Estimates, from a fitted model

For each compound: ML-estimated energy gap [electron-volts]; ML-estimated hardness [HV]; ML-estimated shear modulus [gigapascals]
PbSe₀.₉₆S₀.₀₄: 0.23, 52, 26
Hf₀.₉₇Ti₀.₀₃O₂: 4.9, 1045, 100
Cu₁.₉₉Zn₁.₀₃Ge₀.₉₉Se₃.₆₈O₀.₃₂: 1.4, 326, 28
V0.42As0.58RhO4: 1.6, 1034, 63
AlInZnSe₄: 2.5, 257, 22
CdO₀.₈F₀.₂ [Fm3̄m, No. 225]: 2.8, 367, 41
ordered Mg₀.₇₅Hg₀.₂₅S: 3.1, 182, 19
CdClBr: 5.0, 41.1, 11
Na₂Mn₀.₀₄Pt₀.₉₆Se₂: 1.3, 152, 13
Tl₀.₀₁Cs₀.₉₉F: 9.2, 43.5, 9
Ni₂Pr₂CaO₆: 2.5, 780, 69
Mn₃Cs₂S₆: 1.1, 162, 12
In0.04Ga0.96CuS2: 2.4, 434, 36
RuSO: 1.5, 1915, 130
BaRb₄I₆: 5.3, 26.6, 5.9
Na4FeIn3Mo6O26: 2.6, 415, 26